A fitted model's guesses for known or invented materials (not calculations):

We ran ML-HSE06 with spin–orbit coupling on the MgS0.875Se0.125–Al0.75Ga0.25As heterointerface (substrate: Ge(110)) (remark: this method failed a lab check) and found that its hole barrier from the first layer into the second is -2.20 eV.

We ran ML-HSE06 with spin–orbit coupling on the AlAs–In0.25Al0.75As heterointerface (substrate: InP(001)) (remark: this method failed a lab check) and found that its hole barrier from the first layer into the second is -0.06 eV.

We ran ML-HSE06 with spin–orbit coupling on InAs0.9375Sb0.0625/AlSb on In0.125Al0.875Sb(001) (remark: this method failed a lab check) and found that its hole barrier from the first layer into the second is -0.04 eV.

We ran ML-HSE06 with spin–orbit coupling on the In0.875Ga0.125As–Hg0.5625Cd0.4375S0.4375Se0.5625 heterointerface (substrate: InP(001)) (remark: this method failed a lab check) and found that its hole barrier from the first layer into the second is 0.56 eV.

When the In0.6875Ga0.3125As–GaSb heterointerface (substrate: In0.25Al0.75As(001)) is calculated with ML-HSE06 with spin–orbit coupling (remark: this method failed a lab check), the hole barrier from the first layer into the second is -0.83 eV.

When the In0.125Al0.875As0.9375Sb0.0625–In0.3125Ga0.6875Sb heterointerface (substrate: In0.75Ga0.25Sb(001)) is calculated with ML-HSE06 with spin–orbit coupling (remark: this method failed a lab check), the hole barrier from the first layer into the second is -0.48 eV.

We ran ML-HSE06 with spin–orbit coupling on In0.3125Ga0.6875As/InP on InP(110) (remark: this method failed a lab check) and found that its hole barrier from the first layer into the second is 0.51 eV.

When the In0.8125Ga0.1875As0.375P0.625–Zn0.1875Mg0.8125Te heterointerface (substrate: CdTe(001)) is calculated with ML-HSE06 with spin–orbit coupling (remark: this method failed a lab check), the hole barrier from the first layer into the second is 0.79 eV.

We ran ML-HSE06 with spin–orbit coupling on the GaSb–Hg0.1875Zn0.8125Se0.8125Te0.1875 heterointerface (substrate: InAs(001)) (remark: this method failed a lab check) and found that its hole barrier from the first layer into the second is 0.90 eV.

When the In0.25Ga0.75P–In0.5Al0.5P heterointerface (substrate: GaAs0.375P0.625(001)) is calculated with ML-HSE06 with spin–orbit coupling (remark: this method failed a lab check), the hole barrier from the first layer into the second is 0.20 eV.

When the Si0.59375Ge0.40625–Si0.8125Ge0.1875 heterointerface (substrate: GaAs(110)) is calculated with ML-HSE06 with spin–orbit coupling (remark: this method failed a lab check), the hole barrier from the first layer into the second is 0.13 eV.

We ran ML-HSE06 with spin–orbit coupling on In0.875Ga0.125As/Al0.6875Ga0.3125As0.625P0.375 on InP(001) (remark: this method failed a lab check) and found that its hole barrier from the first layer into the second is 0.38 eV.

We ran ML-HSE06 with spin–orbit coupling on the GaAs–In0.875Ga0.125As0.125P0.875 heterointerface (substrate: Si(110)) (remark: this method failed a lab check) and found that its hole barrier from the first layer into the second is 0.19 eV.

When the Si–GaAs0.4375P0.5625 heterointerface (substrate: Ge(001)) is calculated with ML-HSE06 with spin–orbit coupling (remark: this method failed a lab check), the hole barrier from the first layer into the second is 0.05 eV.

We ran ML-HSE06 with spin–orbit coupling on the In0.3125Ga0.6875As0.4375P0.5625–Al0.375Ga0.625As0.9375P0.0625 heterointerface (substrate: In0.6875Ga0.3125P(001)) (remark: this method failed a lab check) and found that its hole barrier from the first layer into the second is -0.02 eV.

We ran ML-HSE06 with spin–orbit coupling on the In0.6875Al0.3125P–Hg0.1875Zn0.5625Mg0.25Se heterointerface (substrate: In0.625Ga0.375P(110)) (remark: this method failed a lab check) and found that its hole barrier from the first layer into the second is 0.27 eV.

We ran ML-HSE06 with spin–orbit coupling on the In0.3125Al0.4375Ga0.25As0.625Sb0.375–In0.8125Ga0.1875As heterointerface (substrate: InAs(001)) (remark: this method failed a lab check) and found that its hole barrier from the first layer into the second is 0.14 eV.

We ran ML-HSE06 with spin–orbit coupling on the In0.5Ga0.5As0.9375Sb0.0625–InP heterointerface (substrate: InP(001)) (remark: this method failed a lab check) and found that its hole barrier from the first layer into the second is 0.53 eV.

When AlN/In0.125Al0.5Ga0.375N on ZnO(0001) is calculated with ML-HSE06 with spin–orbit coupling (remark: this method failed a lab check), the hole barrier from the first layer into the second is -0.23 eV.

We ran ML-HSE06 with spin–orbit coupling on the GaAs0.1875Sb0.8125–In0.125Ga0.875As0.4375Sb0.5625 heterointerface (substrate: In0.375Al0.625As(001)) (remark: this method failed a lab check) and found that its hole barrier from the first layer into the second is 0.19 eV.

When GaAs0.3125Sb0.6875/In0.25Al0.5625Ga0.1875As0.875Sb0.125 on GaSb(001) is calculated with ML-HSE06 with spin–orbit coupling (remark: this method failed a lab check), the hole barrier from the first layer into the second is 0.46 eV.

We ran ML-HSE06 with spin–orbit coupling on the Al0.125Ga0.875As–In0.1875Ga0.8125As0.3125P0.6875 heterointerface (substrate: In0.5625Ga0.4375As0.3125P0.6875(001)) (remark: this method failed a lab check) and found that its hole barrier from the first layer into the second is 0.14 eV.

When the GaAs–In0.4375Ga0.5625As heterointerface (substrate: In0.75Al0.25As(110)) is calculated with ML-HSE06 with spin–orbit coupling (remark: this method failed a lab check), the hole barrier from the first layer into the second is 0.12 eV.

We ran ML-HSE06 with spin–orbit coupling on the Al0.5625Ga0.4375As–AlAs heterointerface (substrate: AlAs0.4375Sb0.5625(110)) (remark: this method failed a lab check) and found that its hole barrier from the first layer into the second is 0.26 eV.

We ran ML-HSE06 with spin–orbit coupling on the In0.5Al0.25Ga0.25As–Al0.25Ga0.75Sb heterointerface (substrate: GaSb(001)) (remark: this method failed a lab check) and found that its hole barrier from the first layer into the second is -0.45 eV.

We ran ML-HSE06 with spin–orbit coupling on the In0.75Ga0.25As0.4375P0.5625–In0.6875Al0.3125P heterointerface (substrate: InP(001)) (remark: this method failed a lab check) and found that its hole barrier from the first layer into the second is 0.27 eV.

We ran ML-HSE06 with spin–orbit coupling on Cd0.625Mg0.375S0.4375Se0.5625/In0.3125Al0.6875As0.9375Sb0.0625 on In0.375Ga0.625As(110) (remark: this method failed a lab check) and found that its hole barrier from the first layer into the second is -1.21 eV.

We ran ML-HSE06 with spin–orbit coupling on the In0.9375Ga0.0625As–Al0.1875Ga0.8125As0.5625Sb0.4375 heterointerface (substrate: InP(001)) (remark: this method failed a lab check) and found that its hole barrier from the first layer into the second is -0.15 eV.

We ran ML-HSE06 with spin–orbit coupling on the Al0.0625Ga0.9375As0.3125P0.6875–InP heterointerface (substrate: GaAs(001)) (remark: this method failed a lab check) and found that its hole barrier from the first layer into the second is 0.06 eV.

We ran ML-HSE06 with spin–orbit coupling on the In0.125Ga0.875P–GaAs0.75Sb0.25 heterointerface (substrate: InP(001)) (remark: this method failed a lab check) and found that its hole barrier from the first layer into the second is -0.39 eV.

We ran ML-HSE06 with spin–orbit coupling on the In0.5Ga0.5As0.5Sb0.5–In0.1875Al0.8125As0.375P0.3125Sb0.3125 heterointerface (substrate: AlAs0.25Sb0.75(001)) (remark: this method failed a lab check) and found that its hole barrier from the first layer into the second is 0.42 eV.

We ran ML-HSE06 with spin–orbit coupling on the Si0.5Ge0.5–Ge heterointerface (substrate: In0.275Al0.725As(110)) (remark: this method failed a lab check) and found that its hole barrier from the first layer into the second is -0.29 eV.